Surrogate-model predictions

Task: estimate the estimated r²SCAN+rVV10 result for ZnCl2(110) on KTbS2(10-11).
Answer: interfacial work of separation 0.59 J/m2

Q: What does estimated r²SCAN+rVV10 give for Al(111) on Nb(110)?
A: The interfacial work of separation is 3.57 J/m2.